Rough figures, taken from calculations and perturbed at random

With approximate HSE06, we obtain for Ti on the Hf site in HfO2 in Pca21 a -1/-2 level, VBM-referenced of 4.77 eV.